ML estimates for possibly hypothetical materials (not simulated directly):

| compound | space group | theory | remark | result |
|---|---|---|---|---|
| LiMgAlP2 | No. 82 | ML-HSE | - | estimated bandgap 2.19 eV |
| cubic SrF2 (110) on rhombohedral AlF3 (10-14) | - | ML-r2SCAN+rVV10 with HSE06 band edges | - | VBO (SrF2 − AlF3) 1.77 eV |
| CsLuTeS5 | No. 63 | ML-HSE | - | estimated bandgap 1.73 eV |
| film of crystalline Mo3NbC4 on a-ZrO2, with 7 O/nm² at the interface | - | ML-r²SCAN | a learned potential made the glass; this method failed a lab check | effective gate work function φ_m,eff 4.36 eV |
| D0a Cu3Al (100) on top of 3C-Ag (111) | - | ML-r2SCAN+rVV10 | this method failed a lab check | separation work 2.50 J m⁻² |
| film of cubic RuAl (110) on orthorhombic AlInN2 (010) [wurtzite (10-10)] | - | ML-r2SCAN+rVV10 with HSE06 band edges | this method failed a lab check | barrier height Φ_Bn 0.68 eV |
| RbPd2Te3(10-11) | No. 166 | ML-r2SCAN+rVV10 | - | surface energy γ 0.41 J m⁻² |
| Cs2Ce(BO3)2 | No. 166 | ML-r²SCAN | - | E_f -2.78 eV per atom |
| amorphous S46Ta45As9 | - | ML-r2SCAN+rVV10 | a learned potential made the glass | Young's modulus E 96 GPa |
| Zr3InN2 | P63/mmc | ML-r²SCAN | - | plasma energy ħω_p (r2SCAN) 2.90 eV |
| orthorhombic V2MoO8 (010) on top of cubic CdS (110) | - | ML-r2SCAN+rVV10 | this method failed a lab check | separation work 0.67 J m⁻² |
| HgBe7Te8 | No. 1 | ML-r²SCAN | - | estimated bandgap 1.95 eV |